Surrogate-model predictions for real and hypothetical materials.

When Y5SnGe4N5 (P-3m1) is calculated with ML-DFT (r2SCAN), the bulk modulus is 99 GPa.

We ran ML-DFT (r2SCAN) on ZrRhCuZn (I-4m2) and found that its plasma frequency is 2.23 eV.

We ran ML-DFT (r2SCAN) on LaMg₂Cu (F4̄3m) and found that its bulk modulus is 49.1 GPa.

We ran ML-HSE06 with spin–orbit coupling on the junction between In₀.₂₅Ga₀.₇₅As₀.₁₈₇₅Sb₀.₈₁₂₅ and AlPSb (68.75% Sb) on a (110) GaSb substrate (remark: this method failed a lab check) and found that its hole barrier from the first layer into the second is 0.50 eV.

We ran ML-r2SCAN+rVV10 with HSE06 band edges on a film of YNiBi(100) on hexagonal CdS(101̄0) and found that its valence offset (film less substrate) is 2.25 eV.

We ran ML-r2SCAN+rVV10 on amorphous B54Fe46 oxynitride with 18% N (remark: a learned potential made the glass) and found that its Young's modulus is 75 GPa.

When O vacancy (V_{O}) diffusion in La₃YO₆ (Ia3̄) (ion charge: -2, path: the easiest) is calculated with ML-HSE06 on a learned potential's paths, the migration barrier is 0.74 eV.

When C and N on each other's sites in Ni₃AuC₂S₆N₉ (Cmcm) (charge: 0) is calculated with ML-r2SCAN+rVV10, the energy to exchange two nearby atoms is 1.56 eV.

We ran ML-PBEsol with spin–orbit coupling on HfIn₂Tc₂Sn (Amm2) and found that its phonon-limited resistivity at 300 K is 94 μΩ cm.

When BeB₃O₄(OH)₃·H₂O (P2₁/c) is calculated with ML-DFT (r2SCAN), the formation energy is -1.97 eV/atom.

We ran ML-DFT (r2SCAN) on Eu2Hg4Ga3Al (P-4m2) and found that its formation energy is -0.38 eV/atom.

When the Y₂Mg₃InGa₁₂ (001) surface (C2/m) is calculated with ML-DFT (PBEsol), the work function is 4.14 eV.

We ran ML-DFT (r2SCAN) on the (100) surface of LaAl3GaAsO10 (C2) (from the bulk band edges) and found that its ionization energy is 7.31 eV.

When Ca₃Mn₂Cu₄SnS₁₀ (C2/c) is calculated with ML-DFT (r2SCAN), the bulk modulus is 65 GPa.

When ZnAgRhSe₂S (P6₃/mmc) (calculated at 300 K) is calculated with ML-r2SCAN+rVV10, the isotopically pure lattice thermal conductivity is 3.2 W/(m K).

We ran ML-DFT (r2SCAN) on the a-SiO₂/a-HfO₂ interface with Mo–Li oxide interlayer (cation ratio 50:50) (remark: a learned potential made the glass; this method failed a lab check; the HfO2 is largely crystalline) and found that its threshold shift is -0.752 V.